# A fitted model's guesses for known or invented materials

* ordered Hf<sub>0.5</sub>Ti<sub>0.5</sub>O<sub>2</sub> in P-1, No. 2, S replacing O (S<sub>O</sub>): ML-r2SCAN with HSE06 band edges (remark: further charges may be stable) transition level above valence band (+1/0) 1.77 eV
* cubic HfRu (100) deposited on tetragonal calcium molybdate (001): ML-r2SCAN+rVV10 with HSE06 band edges (remark: this method failed a lab check) electron barrier 0.38 eV
* Sr<sub>5</sub>Ge<sub>2</sub>N<sub>6</sub> in C2/c, No. 15, Si replacing N (Si<sub>N</sub>): ML-hybrid DFT (HSE06) (remark: further charges may be stable) transition level above valence band (0/-1) 1.54 eV
* Bi2ZnCuO6 in R3: ML-r2SCAN+U hole mass 3.4 m_e
* amorphous Hf0.6Mg0.4O1.6 on GaSb: ML-r2SCAN with hybrid band edges (remark: a learned potential made the glass; this method failed a lab check) electron barrier 2.44 eV
* Nb<sub>6</sub>SiSb in F4<sub>1</sub>32, No. 210: ML-hybrid DFT (HSE06) estimated band gap 0.00 eV
* largely disordered IrAl/a-Al<sub>2</sub>O<sub>3</sub>, interfacial oxygen 4.5 nm⁻²: ML-DFT (r2SCAN) (remark: a learned potential made the glass) unrelaxed work of separation 3.55 J/m²
* Sc<sub>2</sub>PdZn<sub>16</sub> in R3m, No. 160, (11-20) facet: an ML model of the study of adsorption in HSE06+D4 (starting from r2SCAN's structures) adsorption energy of Cl by HSE06+D4 -2.25 eV
* Si<sub>0.75</sub>Zr<sub>0.25</sub>O<sub>x</sub>N<sub>y</sub> glass (N/(N+O) = 0.6): ML-r2SCAN+rVV10 (remark: a learned potential made the glass) Young's modulus 159 GPa
* Ag<sub>2</sub>O(TeO<sub>3</sub>)<sub>2</sub> in Pba2, No. 32, F replacing O (F<sub>O</sub>): ML-DD-RSH-CAM (remark: further charges may be stable) transition level above valence band (0/-1) 2.24 eV
* YPSe<sub>3</sub> in P2<sub>1</sub>/m, No. 11, Mg replacing Y (Mg<sub>Y</sub>), in the growth regime where the defect forms most readily: ML-r2SCAN+rVV10 with HSE06 band edges (remark: further charges may be stable) formation energy with Fermi level in mid gap 0.58 eV
* KAgTiF<sub>6</sub> in P6<sub>3</sub>mc, No. 186: ML-DFT (r2SCAN) estimated band gap 2.99 eV
* N<sub>0.57</sub>Si<sub>0.43</sub> glass (2.270 g/cc): ML-r2SCAN+rVV10 (remark: a learned potential made the glass) Young's modulus 248 GPa
* CuAlSn in P4/mbm, No. 127, (100) facet: ML-RPBE adsorption energy of C by RPBE 3.39 eV
* Ni<sub>3</sub>Te<sub>4</sub> in R-3m, No. 166, (0001) facet: ML-RPBE adsorption energy of S by RPBE 0.91 eV
* Ti<sub>3</sub>CoN in Cmcm, No. 63, (130) facet: an ML model of the study of adsorption in HSE06 (starting from r2SCAN's structures) adsorption energy of H by HSE06 -1.29 eV